Surrogate-model predictions

Task: estimate the ML-estimated DFT-HSE06 result for the (Zn_Si + Mnᵢ) complex in Si (remark: shallow levels aren't counted).
Answer: acceptor level (-1/0) above E_v 1.13 eV

Task: estimate the ML-estimated DFT-HSE06 result for the (As_O + Fe_Hf) complex in monoclinic HfO₂.
Answer: pair binding energy (neutral defects, positive = bound) 2.9 eV

Q: What does ML-DFT-HSE06 give for the (Mo_In + V_In) complex in InP?
A: The pair binding energy ((Mo_In–V_In) (q = -2) formed from Mo_In (q = +1) + V_In (q = -3), positive = bound) is 1.07 eV.

Task: estimate the estimated DFT-HSE06 result for the (C_Se + In_W) complex in 2H-Se₂W.
Answer: pair binding energy ((C_Se–In_W) (q = -1) formed from C_Se (q = 0) + In_W (q = -1), positive = bound) 0.38 eV

Task: estimate the surrogate DFT-HSE06 result for Ga on B's site next to interstitial B in BN (F-43m) (remark: shallow levels aren't counted).
Answer: donor level (0/+1) above E_v 3.99 eV

Q: What does estimated DFT-HSE06 give for the (Mg_Si + P_O) complex in alpha-quartz O₂Si (P3₂21)?
A: The pair binding energy ((Mg_Si–P_O) (q = 0) formed from Mg_Si (q = -1) + P_O (q = +1), positive = bound) is 4.54 eV.

Task: estimate the estimated DFT-HSE06 result for Si-site In next to Si-site vanadium in 4H-CSi (P6₃mc).
Answer: pair binding energy ((In_Si–vanadium_Si) (q = -2) formed from In_Si (q = -1) + vanadium_Si (q = -1), positive = bound) -0.42 eV

Task: estimate the ML-DFT-HSE06 result for the (Ca_Al + K_Al) complex in AlN.
Answer: pair binding energy ((Ca_Al–K_Al) (q = -1) formed from Ca_Al (q = -1) + K_Al (q = 0), positive = bound) 0.52 eV

Q: What does estimated DFT-HSE06 give for the (V_O + Crᵢ) complex in antiferrodistortive O₃SrTi?
A: The pair binding energy ((V_O–Crᵢ) (q = +3) formed from V_O (q = +2) + Crᵢ (q = +1), positive = bound) is 0.14 eV.

Task: estimate the estimated DFT-HSE06 result for Re on Zn's site next to interstitial H in InGaZnO4 (P2/m) (an ordered alloy) (remark: shallow levels aren't counted).
Answer: triple donor level (+2/+3) above E_v 2.22 eV

Q: What does estimated DFT-HSE06 give for interstitial Ta diffusion in O₂Ti (P4₂/mnm) (rutile, net charge +5)?
A: The migration barrier is 1.4 eV.

Task: estimate the surrogate DFT-HSE06 result for the (Ge_Ga + Re_Ga) complex in GaN.
Answer: pair binding energy ((Ge_Ga–Re_Ga) (q = 0) formed from Ge_Ga (q = +1) + Re_Ga (q = -1), positive = bound) 0.46 eV

Q: What does ML-estimated DFT-HSE06 give for the (P_S + Si_W) complex in tungstenite (S₂W) (P6₃/mmc)?
A: The pair binding energy (neutral defects, positive = bound) is 0.44 eV.

Q: What does ML-predicted DFT-HSE06 give for the (S_O + V_O) complex in α-Al₂O₃?
A: The pair binding energy ((S_O–V_O) (q = -2) formed from S_O (q = 0) + V_O (q = -2), positive = bound) is 0.98 eV.

Q: What does ML-estimated DFT-HSE06 give for the (Al_Mo + P_Mo) complex in 2H-MoS₂ (P6₃/mmc)?
A: The pair binding energy (neutral defects, positive = bound) is 0.38 eV.

Task: estimate the estimated DFT-HSE06 result for the (Hᵢ + Liᵢ) complex in Ge.
Answer: pair binding energy ((Hᵢ–Liᵢ) (q = 0) formed from Hᵢ (q = -1) + Liᵢ (q = +1), positive = bound) 0.92 eV